Machine-learning estimates, not calculations

{"formula": "Al3Sc(111) on LaAlO3(10−10) (rhombohedral perovskite structure)", "xc": "estimated r2SCAN+rVV10", "remark": "this method failed a lab check: a work of adhesion's change between two substrates", "work of separation [J/m²]": 1.29}
{"formula": "TiSe₂(0001)/GdGaO₃(100)", "xc": "estimated r2SCAN+rVV10", "remark": "this method failed a lab check: work of separation", "work of separation [J/m²]": 0.53}
{"formula": "HgIn(011̄2)/Y₂BiO₂(101)", "xc": "estimated r2SCAN+rVV10", "work of separation [J/m²]": 0.92}
{"formula": "Ca-terminated CaSnO₃(010) (orthorhombic perovskite type)–Ru(0001) interface", "xc": "estimated r2SCAN+rVV10", "remark": "this method failed a lab check: a work of adhesion's change between two substrates", "work of separation [J/m²]": 1.16}
{"formula": "TiSi₂(001) (Cmcm)/CoGa(110)", "xc": "estimated r2SCAN+rVV10", "work of separation [J/m²]": 2.94}
{"formula": "Fd-3m LaRu2(111) on Imm2 SrSi6N8(010)", "xc": "estimated r2SCAN+rVV10", "remark": "this method failed a lab check: work of separation", "work of separation [J/m²]": 2.18}
{"formula": "Co₂B(101)/MoP(101̄1)", "xc": "estimated r2SCAN+rVV10", "work of separation [J/m²]": 3.92}
{"formula": "NiAl(110)/CsO(011)", "xc": "estimated r2SCAN+rVV10", "remark": "this method failed a lab check: work of separation", "work of separation [J/m²]": 0.48}
{"formula": "cubic GeTe(111)/SrS(100)", "xc": "estimated r2SCAN+rVV10", "work of separation [J/m²]": 0.37}
{"formula": "LaSe(100)/tetragonal PbTiO₃(210)", "xc": "estimated r2SCAN+rVV10", "remark": "this method failed a lab check: work of separation", "work of separation [J/m²]": 1.94}
{"formula": "Pnma CoB(001) on Fm-3m Au(110)", "xc": "estimated r2SCAN+rVV10", "work of separation [J/m²]": 2.87}
{"formula": "SmRh(100)/Zr₂InN(0001)", "xc": "estimated r2SCAN+rVV10", "work of separation [J/m²]": 4.44}
{"formula": "Ti(0001) on Y-ended YB2(0001) (aluminium diboride structure)", "xc": "estimated r2SCAN+rVV10", "remark": "this method has passed no lab check, and failed one on pairs that react", "work of separation [J/m²]": 2.79}
{"formula": "P-31m BaSb2O6(10-11) on P63mc AlN(10-10)", "xc": "estimated r2SCAN+rVV10", "work of separation [J/m²]": 2.45}
{"formula": "Hf₅Si₃(101̄0)/TlF(100)", "xc": "estimated r2SCAN+rVV10", "remark": "this method failed a lab check: work of separation", "work of separation [J/m²]": 1.27}
{"formula": "V₃Sn(100)/PtTe₂(0001)", "xc": "estimated r2SCAN+rVV10", "work of separation [J/m²]": 1.95}
{"formula": "TmIn₃(110)/Ir(111)", "xc": "estimated r2SCAN+rVV10", "work of separation [J/m²]": 3.47}
{"formula": "WC(101̄1)/YGa₂(112̄0)", "xc": "estimated r2SCAN+rVV10", "work of separation [J/m²]": 3.07}
{"formula": "KZnF₃(100)/Ge(100)", "xc": "estimated r2SCAN+rVV10", "work of separation [J/m²]": 0.8}
{"formula": "I4/mcm Nb5Si3(110) on Pm-3n V3Sb(110)", "xc": "estimated r2SCAN+rVV10", "work of separation [J/m²]": 5.05}
{"formula": "ZnTe(110)/Sr₂GeSe₄(010)", "xc": "estimated r2SCAN+rVV10", "work of separation [J/m²]": 0.65}
{"formula": "Co₂MnGe(110)/Sr₃Ti₂O₇(001)", "xc": "estimated r2SCAN+rVV10", "remark": "this method failed a lab check: work of separation", "work of separation [J/m²]": 1.31}
{"formula": "HfRu(100)/TaRu(110)", "xc": "estimated r2SCAN+rVV10", "work of separation [J/m²]": 5.34}
{"formula": "Hf(0001) on InTaO4(−111) (wolframite structure)", "xc": "estimated r2SCAN+rVV10", "remark": "this method failed a lab check: a work of adhesion's change between two substrates", "work of separation [J/m²]": 3.32}
{"formula": "IrO₂(110)/PbTe(100)", "xc": "estimated r2SCAN+rVV10", "remark": "this method failed a lab check: work of separation", "work of separation [J/m²]": 1.32}
{"formula": "Pd(111)/YPd₃(111)", "xc": "estimated r2SCAN+rVV10", "work of separation [J/m²]": 3.49}
{"formula": "P63/mcm Sc5Si3(10-10) on R-3m RbLaSe2(0001)", "xc": "estimated r2SCAN+rVV10", "remark": "this method failed a lab check: work of separation", "work of separation [J/m²]": 0.34}
{"formula": "MgAg(100)/KGa₃(112)", "xc": "estimated r2SCAN+rVV10", "remark": "this method failed a lab check: work of separation", "work of separation [J/m²]": 1.43}
{"formula": "NaInS₂(101̄4)/Cu₃VSe₄(100)", "xc": "estimated r2SCAN+rVV10", "work of separation [J/m²]": 0.79}
{"formula": "Cmcm BaPd(010) on Im-3m Mo(100)", "xc": "estimated r2SCAN+rVV10", "work of separation [J/m²]": 2.07}
{"formula": "NiSb(0001)/NbB₂(112̄0)", "xc": "estimated r2SCAN+rVV10", "work of separation [J/m²]": 3.71}
{"formula": "BeAl₂O₄(100) (olivine type)–AgMg(110) interface", "xc": "estimated r2SCAN+rVV10", "remark": "this method failed a lab check: a work of adhesion's change between two substrates", "work of separation [J/m²]": 1.97}